| formula | space group | case | functional | remark | result |
|---|---|---|---|---|---|
| tetragonal C8H24YGe4N2S10 | I-4, No. 82 | - | ML-r2SCAN+rVV10 | - | predicted band-gap deformation potential dE_g/d ln V -0.23 eV |
| monoclinic AsO(PO4) | C2/c, No. 15 | 300 K | ML-r²SCAN | - | phonon thermal conductivity for a grain size of 100 nm 6.4 W/(m·K) |
| monoclinic Cd3(VO4)2 | P21/c, No. 14 | interstitial oxygen, in the growth limit that most favours this defect | ML-r2SCAN with HSE06 band edges | further charges may be stable | formation energy E_f of the defect with charge +1 for a Fermi level at the top of the valence band 1.16 eV |
| Au2Pb–Si(110) interface | - | - | ML-r2SCAN with HSE06 band edges | this method failed a lab check | Φ_Bp 0.37 eV |